Surrogate-model predictions for possibly hypothetical materials

crystal; functional; remark; result
amorphous (SnO2)0.47(ZnO)0.437(In2O3)0.093; ML-r2SCAN+rVV10; a learned potential made the glass; modulus of elasticity in tension 115 GPa
amorphous SiO2/HfO2 with a mixed-oxide dipole layer (75% Yb, 25% Sm); ML-r2SCAN; "a learned potential made the glass; this method failed a lab check; the HfO2 is largely crystalline"; ΔVth -0.323 V